Calculated results with some random noise added

formula, symmetry, system, method, remark, result
monoclinic HfO2, -, C_O-W_Hf complex, approximate HSE06, C_O–W_Hf can rearrange into a lower defect, energy gain upon C_O(-2) + W_Hf(+1) → C_O–W_Hf(-1) 2.44 eV
alpha-Al2O3, R-3c, Ge_Al-O_i complex, approximate HSE06, the host may rearrange around O_i(+2), binding energy (Fermi level at the valence band's top) -0.35 eV
wurtzite ZnO, -, In on Zn's site next to a vacancy of Zn, approximate HSE06, -, pair binding energy at total charge -1 1.33 eV
β-Ga2O3, -, N on the O sublattice directly beside the Zr-on-Ga substitution, approximate HSE06, -, binding energy for all-neutral constituents 1.53 eV
cubic Y2O3, Ia-3, 1NN complex of Si substituting for Y with a single O interstitial, approximate HSE06, -, pair binding energy (Si_Y(+1) + O_i(0) → Si_Y–O_i(+1)) 0.68 eV
monoclinic ZrO2, -, Nb_Zr-V_O pair, approximate HSE06, -, complex binding energy with E_F at the host's own trapped hole's level -0.15 eV
3C-SiC, -, B substituting for C with Al on the Si sublattice as its nearest neighbour, approximate HSE06, -, binding energy at E_F = mid-gap -0.25 eV
silicon, -, empty Si lattice site and N on the Si sublattice on neighbouring sites, approximate HSE06, -, binding energy with pair and constituents neutral 2.37 eV